Estimated by a model fitted to DFT

| Formula | Theory | Remark | Work of separation [J/m²] |
|---|---|---|---|
| TiN(100) (Fm-3m)/VIr3(100) (Pm-3m) interface | surrogate r2SCAN+rVV10 | - | 3.3 |
| ZnGeP2(110) (I-42d)/MoO3(100) (Pnma) interface | surrogate r2SCAN+rVV10 | - | 0.5 |
| ZrIr3(100) (Pm-3m)/Bi2TeO5(100) (Aem2) interface | surrogate r2SCAN+rVV10 | this method failed a lab check: work of separation | 2.1 |
| R-3 Pd20Te7(11-20) on R-3m YOF(0001) | surrogate r2SCAN+rVV10 | this method failed a lab check: work of separation | 0.4 |
| Au(110) (Fm-3m)/ZrSiSe(001) (P4/nmm) interface | surrogate r2SCAN+rVV10 | - | 0.8 |
| Ca2Ta2O7(110) (Fd-3m)/PtS(101) (P42/mmc) interface | surrogate r2SCAN+rVV10 | - | 0.5 |
| Nb2C(100) (Pnma)/Y2C(0001) (R-3m) interface | surrogate r2SCAN+rVV10 | - | 2.3 |
| Ga(100) (Cmce)/TiSi(001) (Pnma) interface | surrogate r2SCAN+rVV10 | - | 1.9 |
| Cmcm HfGe2(021) on I41/amd TiO2(101) | surrogate r2SCAN+rVV10 | this method failed a lab check: work of separation | 0.6 |
| Ru7B3(0001) (P63mc)/CoSi2(111) (Fm-3m) interface | surrogate r2SCAN+rVV10 | - | 4.7 |
| P4/mbm YB4(100) on P63/mmc MoTe2(0001) | surrogate r2SCAN+rVV10 | this method failed a lab check: work of separation | 0.6 |
| LaSn3(111) (Pm-3m)/V3S(110) (I-42m) interface | surrogate r2SCAN+rVV10 | - | 2 |
| Pnma Ni3B(010) on Im-3m Na(100) | surrogate r2SCAN+rVV10 | - | 1.7 |
| Tb(10-10) (P63/mmc)/Na(110) (Im-3m) interface | surrogate r2SCAN+rVV10 | - | 0.9 |
| ZrNi3(10-10) (P63/mmc)/Hf2Ge(211) (I4/mcm) interface | surrogate r2SCAN+rVV10 | - | 4.2 |
| TaAs2(10-1) (C2/m)/Ti3Al(20-21) (P63/mmc) interface | surrogate r2SCAN+rVV10 | - | 3.4 |